| Formula | Symmetry | Functional | ΔEf [eV/atom] |
|---|---|---|---|
| arsenopyrite-type FeSbS | - | ML-DFT (r2SCAN) | -0.3 |
| AcPtTl | P-62m | ML-DFT (r2SCAN) | -0.9 |